Within ML-DFT (r2SCAN), CsLiU2S5 (space group P1) (at 300 K) is found to have an isotopically pure lattice thermal conductivity of 1.4 W/(m K).

orthorhombic Ba3InSb3 (space group Pnma) was studied in ML-r²SCAN+rVV10, where its mean lattice thermal conductivity with one isotope of each element at 300 K by the Boltzmann equation in r2SCAN equals 1.1 W/(m K).

rhombohedral Rb2Ta4O11 (space group R-3c) (300 K) was studied in ML-DFT (r2SCAN), where its isotopically pure lattice thermal conductivity equals 2.4 W/(m K).

Within ML-r²SCAN+rVV10, monoclinic Ca8In3Bi3Te11Se6 (space group C2) (300 K) is found to have an isotopically pure lattice thermal conductivity of 0.8 W/(m K).

Within ML-DFT (r2SCAN), Na3Gd3GaSI13 (space group P-1) (at 300 K) is found to have an isotopically pure lattice thermal conductivity of 0.24 W/(m K).

orthorhombic IrPS (space group Pca2_1) (temperature: 300) was studied in ML-DFT (r2SCAN), where its mean lattice thermal conductivity with one isotope of each element at 300 K by the Boltzmann equation in r2SCAN equals 49 W/(m K).

Within ML-r²SCAN+rVV10, orthorhombic KDyCdTe3 (space group Cmcm) is found to have a mean lattice thermal conductivity with one isotope of each element at 300 K by the Boltzmann equation in r2SCAN of 1.0 W/(m K).

Within ML-r²SCAN+U, triclinic MgTa6Ni2F36 (space group P-1) (300 K) is found to have an isotopically pure lattice thermal conductivity of 1.0 W/(m K).

Pd(PF6)2 (space group P-1) (at 300 K) was studied in ML-r²SCAN+rVV10, where its isotopically pure lattice thermal conductivity equals 1.4 W/(m K).

C14H15NO7 (space group P21) (at 300 K) was studied in ML-DFT (r2SCAN), where its isotopically pure lattice thermal conductivity equals 1.2 W/(m K).

Within ML-r²SCAN+rVV10, RaUSiSeS3 (space group P212121) (at 300 K) is found to have an isotopically pure lattice thermal conductivity of 0.9 W/(m K).

SrSnSe3 (space group Pnma) (at 300 K) was studied in ML-r²SCAN+rVV10, where its isotopically pure lattice thermal conductivity equals 1.8 W/(m K).

SrZnOS (space group P63mc) was studied in ML-DFT (r2SCAN), where its mean lattice thermal conductivity with one isotope of each element at 300 K by the Boltzmann equation in r2SCAN equals 6 W/(m K).

BaEu2ZnO5 (space group P4/mbm) (at 300 K) was studied in ML-DFT (r2SCAN), where its isotopically pure lattice thermal conductivity equals 3.0 W/(m K).

rhombohedral Ba3InFeSe5 (space group R-3m) (300 K) was studied in ML-r²SCAN+rVV10, where its isotopically pure lattice thermal conductivity equals 1.0 W/(m K).

Within ML-DFT (r2SCAN), rhombohedral Y2ScBeBi3S10 (space group R3) (300 K) is found to have an isotopically pure lattice thermal conductivity of 1.2 W/(m K).